Ba4 N4 Sb1(100) (space group C2) by ML-r2SCAN+rVV10 -> vacuum work function 2.23 eV
glassy HfYO<sub>x</sub>N<sub>y</sub> (Hf:Y = 91:9, O:N = 94:6) by ML-r2SCAN+rVV10 (remark: a learned potential made the glass) -> ρ 9.25 g/cc
RhSi (100) [P2<sub>1</sub>3] grown on Sr<sub>3</sub>BiN (110) [Pm-3m] by ML-r2SCAN+rVV10 (remark: this method failed a lab check) -> W<sub>sep</sub> 1.28 J/m2
P-3m1 BaMg2Sb2(10-11) on F-43m LiAlSi(110) by ML-r2SCAN+rVV10 with HSE06 band edges -> valence-band offset (BaMg<sub>2</sub>Sb<sub>2</sub> minus LiAlSi) -0.44 eV
NbCrAl (space group Cmcm), (010) surface by ML-DFT-PBEsol -> specific surface energy 2.39 J/m2
Ag1 Al2 In4 Li5 Te12(100) (space group I-4), from the bulk band edges by ML-DFT-r2SCAN -> ionization potential (IP) 5.79 eV
O3 Pb1 Te1 (space group P2<sub>1</sub>/m) by ML-HSE06, on the structure from r2SCAN+rVV10 -> optical dielectric constant ε<sub>∞</sub> calculated with HSE06 4.85
amorphous Si41Zr26Y25B8 oxide by ML-r2SCAN+rVV10 (remark: a learned potential made the glass) -> energy of formation -3.34 eV atom⁻¹